# A fitted model's guesses for materials that may not exist

Compound, Theory, Remark, Young modulus [GPa]
amorphous 44.9Al2O3-42SiO2-13CaO (mol%), ML-r²SCAN+rVV10, a learned potential made the glass, 108
amorphous Fe51P30Ta19 alloy, ML-r2SCAN, a learned potential made the glass; the modulus is about 15% above a fully relaxed glass's, 162
a-Zn0.69Ti0.19La0.12O0.789N0.307, ML-r²SCAN+rVV10, a learned potential made the glass, 96
amorphous Al57B31Zr12 oxynitride with 42% N, ML-r²SCAN+rVV10, a learned potential made the glass, 150